Surrogate-model predictions

crystal; theory; remark; work of separation [J/m²]
Fddd Ag2SO4 (011) covered by F-43m TiCoSb (110); surrogate r²SCAN+rVV10; -; 1.88
R-3c PrAlO3 (01-12) covered by Pm-3m TiIr3 (110); surrogate r²SCAN+rVV10; this method failed a lab check: work of separation; 2.16
P-421c Pd4Se(001) on I4/mmm TaNi2(110); surrogate r²SCAN+rVV10; -; 4.32
Pm-3m TmMg (100) covered by P63/mmc C (0001); surrogate r²SCAN+rVV10; -; 1.54